ML estimates.

At the ML-r2SCAN meta-GGA level, La2O2Se [P-3m1, #164] (temperature: 300) shows a mean lattice thermal conductivity with one isotope of each element at 300 K by the Boltzmann equation in r2SCAN of 10.6 W/(m K). According to ML-r2SCAN meta-GGA, the interface between MoSc and a-Al2O3 (remark: a learned potential made the glass; this method failed a lab check) has an effective work function of 3.46 eV. According to ML-GGA-PBEsol, tantalum niobium phosphide (Ta2NbP3) [Pnma, #62] has a formation energy of -0.90 eV/atom. According to ML-r2SCAN, quasi-harmonic to first order, the Zr-Cu-Pt-Au compound Zr9Cu8Pt7Au3 [P4mm, #99] has a mean linear thermal expansion at 300 K by r2SCAN of 10.0 10⁻⁶/K.